Estimates, from a fitted model

Columns: ML-estimated refractive index; ML-estimated Debye temperature [kelvins]
La3Ga5O12 | 1.94, 452
K2Ba2Mo3O12 | 1.77, 261
La9Fe3P2O21 | 1.96, 383
Ba7Al7SbO20 | 1.77, 395
La3BSe3O3 | 2.46, 263
IO3F | 1.81, 235
Ho12TiO20 | 1.98, 417
Mn0.98Cr0.04In0.008Fe0.002Sn0.97B2O6 | 1.84, 569
Li7H2Ir3ClO14 | 2.33, 360
SrSiP2 | 2.94, 330
Zn3Bi2O6 | 2.23, 282
Mn0.98Co0.02H4Cl2O2 | 1.62, 294
PrHO | 2.18, 380
Y4SeBr6 | 2.08, 190
Nb3MgGa3SO16 | 1.93, 472
Li2FeP2H2O6 | 1.60, 451
Mg2ZnO3 | 1.84, 717
K2Rb2CuPdCl10 | 1.79, 168
Ca2SeO3Cl2 | 1.68, 292
Lu4Zn3O9 | 1.94, 377
BaCe0.6Y0.09La0.21Al0.1O2.8 | 2.03, 353
CdRb2SO5 | 1.60, 260
Sr2Nd2Zr2Ge2O13 | 1.94, 447
RbEuSi2O6 | 1.66, 360